Approximate values: calculated results with some random noise added.

The approximate DFT-r2SCAN result for the E_b (isolated defects minus complex) for (Al_Si-C_N)^0 from Al_Si^0 + C_N^0 of a carbon-on-nitrogen substitution neighboring an aluminum-on-silicon substitution (CN–AlSi) in disilicon dinitride oxide (Si2N2O) (#36) is about -0.43 eV.
The approximate r2SCAN+rVV10 data give the ideal work of separation for PtSi(011) on top of GeS(100) (remark: this method failed a lab check: work of separation) as 0.6 J m-2.
Q: What is the approximate DFT-r2SCAN shift of the VBO and CBO (In0.5Ga0.5As − InP) for In0.5Ga0.5As on InP(001) with Cl incorporated interstitially at the interface (1.43·10¹⁴ at./cm²) (remark: a nearly equal site gives another shift)? A: about -0.09 eV.
Result for Si on Hf's site next to Sr on Hf's site in HfO2 (Pca21) (remark: the host may rearrange around Si_Hf–Sr_Hf(0); the host may rearrange around Sr_Hf(+2)), approximate DFT-HSE06 level, E_b (isolated defects minus complex) for Fermi level at the host's own trapped hole's level: about 0.34 eV.
For the E_b (isolated defects minus complex) for (Sc_Hf-H_i)^2- from Sc_Hf^- + H_i^- of Sc on Hf's site next to interstitial H in HfZrO4 (Pc, an ordered alloy), approximate DFT-HSE06 yields about -0.1 eV.
